According to ML-r²SCAN, Sc4SiSb (P21/m) has an unscreened plasma frequency of 1.70 eV. According to ML-r2SCAN+rVV10, glassy In0.43La0.28Te0.19S0.1 (remark: a learned potential made the glass) has a per-atom formation energy of -0.83 eV atom⁻¹. According to ML-r²SCAN, TmCo3Al7 (R-3c) has an unscreened plasma frequency of 2.79 eV. According to ML-r²SCAN, Ir3Zn5TiZr6Hf2 (Imm2) has a bulk modulus B0 of 139 GPa. At the ML-HSE06 level, Lu2Y2S4TeF2 (I4/mmm) shows an estimated energy gap of 1.09 eV. According to ML-r²SCAN, ScAu2Tm (Fm-3m) has a resistivity ρ at 300 K of 27.1 μΩ-cm. At the ML-r2SCAN+rVV10 with HSE06 band edges level, a film of Sn(100) on Si-terminated La2SiO5(010) shows an n-type Schottky barrier height of 2.24 eV. At the ML-r²SCAN level, Zn5Cu4Pd (P4/mmm) shows an estimated energy gap of 0.00 eV. According to ML-r²SCAN, BaGaPO (P63mc) (at 300 K) has a lattice thermal conductivity without isotope scattering of 7.2 W/m-K. At the ML-r²SCAN level, the TiNi3/GaAs(001) interface shows an interface energy E_int of 1.18 J m-2. At the ML-r²SCAN level, the interface between Cr3Ca and HfSiO4 (remark: a learned potential made the glass) shows a rigid work of separation of 2.21 J m-2. According to ML-r²SCAN, Ga24Mg4Si2GeTe27As6 (P-1) has an ε∞ (r2SCAN) of 9.1. According to ML-r2SCAN+rVV10, a (01-12)-oriented BaRb4I6 surface (R-3c) has a surface energy per unit area of 0.21 J m-2. According to ML-r²SCAN, a (001)-oriented PtAg2BaO4 surface (I222) has a surface energy per unit area of 0.81 J m-2. According to an ML model of a learned potential, glassy La0.4Si0.31Ti0.29O1.8 has a ρ of 4.66 g/cc. At the ML-r²SCAN level, Ca2Ag4InGa3 (R3m) shows an enthalpy of formation of -0.28 eV atom⁻¹. At the ML-r²SCAN level, a (001)-oriented TiCu2Tl2Se4 surface (P42/mcm) (from the bulk band edges) shows a VBM depth below vacuum of 3.93 eV. According to ML-HSE06, carbon incorporated on the oxygen sublattice (C_O) in barite (BaSO4) (remark: further charges may be stable) has an ε(+/0) − Ev of 3.34 eV. At the ML-r²SCAN level, ordered In0.25Ga0.75Te (I422) shows an enthalpy of formation of -0.29 eV atom⁻¹. According to ML-r2SCAN+rVV10, glassy Se0.46Sb0.35Ge0.19 (remark: a learned potential made the glass) has a per-atom formation energy of -0.09 eV atom⁻¹. According to an ML model of a learned potential, glassy magnesium silicon strontium oxynitride (Mg0.66Si0.29Sr0.05O1.003N0.191) has a ρ of 2.98 g/cc. At the ML-r2SCAN, quasi-harmonic to first order level, Ca2Nb4Fe4C7 (Cmcm) shows a mean linear thermal expansion coefficient at 300 K from r2SCAN of 6.5 ×10⁻⁶ K⁻¹. According to ML-HSE06, glassy Y0.63Sr0.25Si0.12O1.44 (remark: a learned potential made the glass) has an estimated electronic band gap taking tail states into account of 4.78 eV. According to ML-r2SCAN+rVV10 on a learned potential's paths, V_Sr migration in InSrBSe4 (C2/m) (ion charge: 2, path: the easiest) has an E_mig of 0.94 eV. At the ML-r²SCAN level, a (116)-oriented Cu2ScP surface (I41/amd) shows a WF of 4.08 eV. At the ML-HSE06 level, La2ZnNiO6 (C2/m) shows an estimated energy gap of 2.14 eV. According to ML-r²SCAN, a (010)-oriented TiCaO3 surface (Pnma) has a surface energy per unit area of 1.18 J m-2. At the ML-r2SCAN+rVV10 with HSE06 band edges level, W(110)/PdSe2 monolayer (remark: this method failed a lab check) shows an n-type Schottky barrier height of 1.14 eV. At the ML-r2SCAN+U and HSE06 level, V4CeAgO12 (C2/c) shows an ion-clamped dielectric constant of 4.08. According to ML-r2SCAN with HSE06 band edges, the ZrB2/InP(110) interface (remark: this method failed a lab check) has an n-type Schottky barrier height of 0.31 eV. According to ML-r²SCAN, AsPO2F2 (R-3m) has an average electron effective mass of 1.33 mₑ. At the ML-r2SCAN+rVV10 with HSE06 band edges level, tetragonal BaSrTi2O6(100) [perovskite (110)] grown on tetragonal Cu2CdGeSe4(001) shows a VBO (BaSrTi2O6 − Cu2CdGeSe4) of -2.44 eV.